Estimates, from a fitted model

Table. ML-estimated band gap [eV].
NaTmTiO4 [#129]: 3.9
Mn0.8Fe0.2I2: 3.9
Ru0.94Zn0.06As2: 0.8
Cs2BeSn3Te8: 1.1
Sr2VSbO6: 1.9
Mn0.29Zn0.71SiN2: 3.9
Cs2HgGe3Se8: 2.2
CrSc2Br2O11: 3.0